Estimates from a network trained on simulations for real and hypothetical materials.

Compound; Space group; Method; B_0 [GPa]
trigonal Zn3B19N16; P-3m1, No. 164; ML-DFT-r2SCAN; 123
monoclinic LaTaSe3; C2/m, No. 12; ML-r2SCAN+rVV10; 70